# Properties predicted by machine learning for known or invented materials

With ML-DFT-r2SCAN, we obtain for HgSc4As4S in R3m a lattice vibrational free energy at 50 K of 31.6 meV atom⁻¹.
With ML-DFT-r2SCAN, we obtain for CeSn2 in Cmcm a lattice vibrational free energy at 50 K of 16.9 meV atom⁻¹.
Calculations on Sr10Ge3O16 in R-3m with ML-r2SCAN+U yield a lattice vibrational free energy at 50 K of 54.4 meV atom⁻¹.
Calculations on SrFe2OS2 in Pmmn with ML-DFT-r2SCAN yield a lattice vibrational free energy at 50 K of 42.1 meV atom⁻¹.
With ML-DFT-r2SCAN, we obtain for C12H8O4Pb in C2/c a lattice vibrational free energy at 50 K of 192.0 meV atom⁻¹.
With ML-DFT-r2SCAN, we obtain for Ba2In2SeOF2 in Pmmm a lattice vibrational free energy at 50 K of 27.0 meV atom⁻¹.
Calculations on MnZn2F6 in P42/mnm with ML-r2SCAN+U yield a lattice vibrational free energy at 50 K of 46.2 meV atom⁻¹.
Calculations on CaMn3Br8 in R-3m with ML-r2SCAN+U+rVV10 yield a lattice vibrational free energy at 50 K of 21.4 meV atom⁻¹.
With ML-r2SCAN+U, we obtain for ordered Mg0.5Cd0.5Cr2O4 in F-43m a lattice vibrational free energy at 50 K of 74.8 meV atom⁻¹.
With ML-r2SCAN+U, we obtain for CaY3Ni6O12 in Pbca a lattice vibrational free energy at 50 K of 60.0 meV atom⁻¹.
With ML-r2SCAN+U, we obtain for Sr2CaI6 in Cmce a lattice vibrational free energy at 50 K of 13.3 meV atom⁻¹.
With ML-r2SCAN+rVV10, we obtain for MgAsPH4O4 in P3 a lattice vibrational free energy at 50 K of 148.6 meV atom⁻¹.
Calculations on AlSn15O32 in R3 with ML-DFT-r2SCAN yield a lattice vibrational free energy at 50 K of 69.2 meV atom⁻¹.
Calculations on Sr4As2Se in Fd-3m with ML-r2SCAN+rVV10 yield a lattice vibrational free energy at 50 K of 20.2 meV atom⁻¹.
With ML-DFT-r2SCAN, we obtain for BaSn4 in Cmcm a lattice vibrational free energy at 50 K of 12.2 meV atom⁻¹.
Calculations on CsPr2OsO6 in P21/c with ML-DFT-r2SCAN yield a lattice vibrational free energy at 50 K of 54.6 meV atom⁻¹.
With ML-r2SCAN+rVV10, we obtain for Sn8S7 in P-3m1 a lattice vibrational free energy at 50 K of 23.8 meV atom⁻¹.
Calculations on InPa2S6 in R3 with ML-r2SCAN+rVV10 yield a lattice vibrational free energy at 50 K of 31.9 meV atom⁻¹.
With ML-DFT-r2SCAN, we obtain for Ba2ZnGe2O7 in P-421m a lattice vibrational free energy at 50 K of 61.1 meV atom⁻¹.
Calculations on MoSi3 in R-3m with ML-DFT-r2SCAN yield a lattice vibrational free energy at 50 K of 54.4 meV atom⁻¹.
Calculations on MgBi2O4 in C2 with ML-r2SCAN+rVV10 yield a lattice vibrational free energy at 50 K of 55.1 meV atom⁻¹.
Calculations on CdCuTi2O6 in P21/c with ML-DFT-r2SCAN yield a lattice vibrational free energy at 50 K of 65.7 meV atom⁻¹.
Calculations on Sc2CuB8O16 in P21/c with ML-DFT-r2SCAN yield a lattice vibrational free energy at 50 K of 116.8 meV atom⁻¹.
With ML-r2SCAN+rVV10, we obtain for Ge3H5KN2O5 in Pnnm a lattice vibrational free energy at 50 K of 153.3 meV atom⁻¹.
Calculations on NiMoO4 in C2/m with ML-r2SCAN+U yield a lattice vibrational free energy at 50 K of 72.8 meV atom⁻¹.
Calculations on LiH3F4 in R-3c with ML-DFT-r2SCAN yield a lattice vibrational free energy at 50 K of 142.6 meV atom⁻¹.
With ML-r2SCAN+U, we obtain for Sn3B7O13I in R32 a lattice vibrational free energy at 50 K of 107.6 meV atom⁻¹.
Calculations on CoSb3(AsO4)6 in I4mm with ML-DFT-r2SCAN yield a lattice vibrational free energy at 50 K of 80.1 meV atom⁻¹.
With ML-r2SCAN+U, we obtain for La3Y3Pu2O12 in Cmc21 a lattice vibrational free energy at 50 K of 50.7 meV atom⁻¹.
Calculations on Te3MnO in Cmcm with ML-DFT-r2SCAN yield a lattice vibrational free energy at 50 K of 26.6 meV atom⁻¹.
Calculations on Fe6SiO11 in R-3c with ML-r2SCAN+U yield a lattice vibrational free energy at 50 K of 73.5 meV atom⁻¹.
With ML-r2SCAN+rVV10, we obtain for FeSi2Se6 in R3 a lattice vibrational free energy at 50 K of 34.4 meV atom⁻¹.